Machine-learning estimates, not calculations

Calculations on a Ni2Si (100) (Pnma)/Ca (110) (Fm-3m) junction with ML-estimated r²SCAN+rVV10 yield a W_sep of 2.72 J m⁻².
Calculations on HfC (110) covered by TiAl (101) with ML-estimated r²SCAN+rVV10 (remark: this method has passed no lab check, and failed one on pairs that react) yield a W_sep of 4.99 J m⁻².
With ML-estimated r²SCAN+rVV10, we obtain for a Sn (100) (I4_1/amd)/Bi (0001) (R-3m) junction a W_sep of 0.53 J m⁻².
With ML-estimated r²SCAN+rVV10, we obtain for ScPO4 (100) covered by Y (0001) (remark: this method failed a lab check: a work of adhesion's change between two substrates) a W_sep of 1.44 J m⁻².
Calculations on a TaNi3 (100) (Pmmn)/Ru (10-10) (P6_3/mmc) junction with ML-estimated r²SCAN+rVV10 yield a W_sep of 5.56 J m⁻².
With ML-estimated r²SCAN+rVV10, we obtain for a Ti3InN (110) (Pm-3m)/GeTe (110) (Fm-3m) junction (remark: this method failed a lab check: work of separation) a W_sep of 3.17 J m⁻².
With ML-estimated r²SCAN+rVV10, we obtain for a Ba3SnO (110) (Pm-3m)/Ca3SiO (100) (Pnma) junction (remark: this method failed a lab check: work of separation) a W_sep of 0.8 J m⁻².
With ML-estimated r²SCAN+rVV10, we obtain for a NbC (100) (Fm-3m)/PdS (101) (P4_2/m) junction (remark: this method failed a lab check: work of separation) a W_sep of 1.25 J m⁻².
Calculations on Pnma Pt2Ge3(100) on I4/mmm Sr2ZnN2(110) with ML-estimated r²SCAN+rVV10 (remark: this method failed a lab check: work of separation) yield a W_sep of 1.81 J m⁻².
With ML-estimated r²SCAN+rVV10, we obtain for an Au (111) (Fm-3m)/Mo2B (001) (I4/mcm) junction a W_sep of 3.64 J m⁻².
Calculations on P6/mmm YB2(10-11) on P4/nmm BaHI(001) with ML-estimated r²SCAN+rVV10 (remark: this method failed a lab check: work of separation) yield a W_sep of 0.57 J m⁻².
Calculations on a ScSb (100) (Fm-3m)/Zr5Te4 (110) (I4/m) junction with ML-estimated r²SCAN+rVV10 yield a W_sep of 0.81 J m⁻².